# Machine-learning estimates for possibly hypothetical materials

When monolayer WS2 on As(0001) is calculated with ML-r²SCAN+rVV10, the unrelaxed interfacial cleavage energy is 0.27 J/m2.
We ran ML-r2SCAN on NaGd(SO4)2 (space group I4mm, No. 107) and found that its compression modulus is 61 GPa.